Ir3Na3O8Pt (space group C2/m) was studied in ML-hybrid DFT (HSE06), where its estimated bandgap equals 2.3 eV. CaCl2Li2O12Rb2 (space group C2/m) was studied in ML-hybrid DFT (HSE06), where its estimated bandgap equals 3.9 eV. Within ML-hybrid DFT (HSE06), CaCs9O29Sb15Sn (space group Pbca) is found to have an estimated bandgap of 3.3 eV. Within ML-hybrid DFT (HSE06), Cr2F3GaO3 (space group P-3) is found to have an estimated bandgap of 4.8 eV. Ag8Al2Sn (space group C2/m) was studied in ML-hybrid DFT (HSE06), where its estimated bandgap equals 0.0 eV. S3La(PO4)4 (space group Pm) was studied in ML-hybrid DFT (HSE06), where its estimated bandgap equals 1.1 eV. Within ML-hybrid DFT (HSE06), Ge3O3N2 (space group Cmc21) is found to have an estimated bandgap of 4.2 eV. Within ML-hybrid DFT (HSE06), I4InSe (space group I-4) is found to have an estimated bandgap of 2.0 eV. Within ML-hybrid DFT (HSE06), AgNiS3Sm (space group Pnma) (remark: 4f levels left out) is found to have an estimated bandgap of 1.7 eV. CsBaMgReH12 (space group P21) was studied in ML-hybrid DFT (HSE06), where its estimated bandgap equals 4.6 eV. Within ML-DD-RSH-CAM, AgF3Mn (space group Pnma) is found to have an estimated bandgap of 5.5 eV. Within ML-HSE06 with spin-orbit coupling, ordered Sn0.5Ge0.5Te (space group P6_3mc) is found to have an estimated bandgap of 0.1 eV. BaSr3Gd4Ag2O11 (space group P21/m) was studied in ML-PBE0, where its estimated bandgap equals 4.7 eV. Within ML-hybrid DFT (HSE06), Mn12Nd (space group I4/mmm) (remark: 4f levels left out) is found to have an estimated bandgap of 0.0 eV. Within ML-hybrid DFT (HSE06), Al9CaPd2 (space group I4_1/amd) is found to have an estimated bandgap of 0.0 eV. Within ML-hybrid DFT (HSE06), Ba3O5Ti (space group R3c) is found to have an estimated bandgap of 4.6 eV.